formula; functional; remark; n-type SBH [eV]
R-3m Ti5Al2C3(0001) on P63mc ZnS(10-10) [4H polytype]; ML-r2SCAN+rVV10 with HSE06 band edges; this method failed a lab check; 0.98
orthorhombic NiSi(011) contact to orthorhombic perovskite YScO3(110); ML-r2SCAN+rVV10 with HSE06 band edges; this method failed a lab check; 2.36
trigonal Ti2O(10-10) contact to cubic CaF2(111); ML-r2SCAN+rVV10 with HSE06 band edges; this method failed a lab check; 1.97
cubic Ir(100) contact to rhombohedral Bi2Te2S(0001); ML-r2SCAN+rVV10 with HSE06 band edges; this method failed a lab check; -0.59
I4/mmm WSi2(001) on F-43m CdTe(110); ML-r2SCAN+rVV10 with HSE06 band edges; this method failed a lab check; 0.22
cubic PrH2(110) contact to orthorhombic CaBr2(110); ML-r2SCAN+rVV10 with HSE06 band edges; "this method failed a lab check; 4f levels left out"; 0.76
cubic Laves phase YRh2(110) contact to hexagonal BaAgP(11-20); ML-r2SCAN+rVV10 with HSE06 band edges; this method failed a lab check; 0.36
face-centered cubic Au(111) contact to ScPtP(110) [F-43m]; ML-r2SCAN+rVV10 with HSE06 band edges; this method failed a lab check; 0.94
tetragonal Pd4S(001) contact to orthorhombic perovskite BaTiO3(100); ML-r2SCAN+rVV10 with HSE06 band edges; this method failed a lab check; 0.65
hexagonal HfB2(10-11) contact to monoclinic HfO2(11-1); ML-r2SCAN+rVV10 with HSE06 band edges; this method failed a lab check; 1.71
face-centered cubic Au(111) contact to Lu3TaO7(110) [C2221]; ML-r2SCAN+rVV10 with HSE06 band edges; this method failed a lab check; 2.24
Pm-3m Sc3InN(110) on Pnma BaGe2O5(100); ML-r2SCAN+rVV10 with HSE06 band edges; this method failed a lab check; 0.06